Estimates for ideal, clean interfaces

Formula  Functional  Remark  Work of separation [J/m²]
Ti₂GaN(0001)/PrBr₃(10-10) junction  ML-r2SCAN+rVV10  this method failed a lab check: work of separation  1.1
Cmcm Hf3AlN(001) on P3121 BeF2(10-11)  ML-r2SCAN+rVV10  this method failed a lab check: work of separation  1.1
Th(111)/BaF₂(110) junction  ML-r2SCAN+rVV10  this method failed a lab check: work of separation  0.7
CuSe₂(010)/Ni₃Sn₄(100) junction  ML-r2SCAN+rVV10  -  1.8
Os(0001)/GaN(10−10) interface  ML-r2SCAN+rVV10  this method failed its lab check  2.4
Ti₈C₅(01-12)/Mo₂N(001) junction  ML-r2SCAN+rVV10  -  5
Cmcm TiSi2(010) on Pm-3m RuAl(110)  ML-r2SCAN+rVV10  -  4.4
P63/mmc Mg(10-10) on I4/mcm CuAl2(110)  ML-r2SCAN+rVV10  -  1.7
Cmcm YSi(001) on Fm-3m Au(110)  ML-r2SCAN+rVV10  -  2.9
Pm-3m SmRh(100) on P63mc InN(10-10)  ML-r2SCAN+rVV10  this method failed a lab check: work of separation  3
Ru(0001)/GaN(11−20) interface  ML-r2SCAN+rVV10  this method failed its lab check  2.5
Ni₃Sn₄(100)/VB₂(10-11) junction  ML-r2SCAN+rVV10  -  3.1
I-4 Zr3Te(110) on Ibam SiSe2(110)  ML-r2SCAN+rVV10  this method failed a lab check: work of separation  2.5
CoAl(100)/BaSrTi₂O₆(110) [perovskite (100)] junction  ML-r2SCAN+rVV10  this method failed a lab check: work of separation  4.3
La(001)/Sn-terminated Zr₂SnC(0001) interface  ML-r2SCAN+rVV10  this method has passed no lab check, and failed one on pairs that react  2.7
P63/mmc Nb2AlC(0001) on Pnma NiSi(011)  ML-r2SCAN+rVV10  -  4.8
hexagonal MoS₂(0001)/Ca₂SnO₄(010) junction  ML-r2SCAN+rVV10  -  0.6
Pmmn Cu3Al(100) on P63/mmc AlTi4N3(0001)  ML-r2SCAN+rVV10  -  4.3
Pm-3m LuMg(100) on Aem2 Ta3S2(010)  ML-r2SCAN+rVV10  -  2.2
FeGa₃(101)/LiOH(001) junction  ML-r2SCAN+rVV10  -  0.4
SrZnO₂(001)/hexagonal GaN(11-20) junction  ML-r2SCAN+rVV10  -  1.6
Al(111)/GaPO₄(10-12) junction  ML-r2SCAN+rVV10  this method failed a lab check: work of separation  1.7
P-3m1 Sc2C(0001) on Pm-3m PrMg(100)  ML-r2SCAN+rVV10  -  1.8
R-3m Al4C3(0001) on Fm-3m Ar(111)  ML-r2SCAN+rVV10  -  0.2
ScAlO₃(001)/GdAlO₃(001) junction  ML-r2SCAN+rVV10  -  3.9
P-3m1 MgI2(0001) on F-43m CdS(110)  ML-r2SCAN+rVV10  -  0.2
P63/mmc Ti2AlN(0001) on P4/mbm Nb3B2(100)  ML-r2SCAN+rVV10  -  4.9
LaMg(110)/C-type Pr₂O₃(110) junction  ML-r2SCAN+rVV10  this method failed a lab check: work of separation  1.5
ZrB₂(11-20)/RbHoS₂(0001) junction  ML-r2SCAN+rVV10  this method failed a lab check: work of separation  0.4
LaSF(001)/Ba₂PdF₆(100) junction  ML-r2SCAN+rVV10  -  0.9
I4/mcm Ta2Ni(110) on R-3m RbSmS2(10-14)  ML-r2SCAN+rVV10  this method failed a lab check: work of separation  2.1
P-3m1 Ag2F(01-11) on Imm2 Cu2SnTe3(010)  ML-r2SCAN+rVV10  -  0.8